A fitted model's guesses

- YAg₃Sc₂S₆ in P2₁, Vac_S⁰ defect, S-rich: ML-r2SCAN+rVV10 formation energy E_f 2.53 eV
- Sc4NbN5 in I4/m, neutral N vacancy, N-rich: ML-r2SCAN formation energy E_f 3.82 eV